Machine-learning estimates, not calculations

## monoclinic hafnium oxide, P_Hf–Sn_Hf center
surrogate hybrid DFT (HSE06) results
complex binding energy (isolated defects minus complex) for neutral defects: 0.21 eV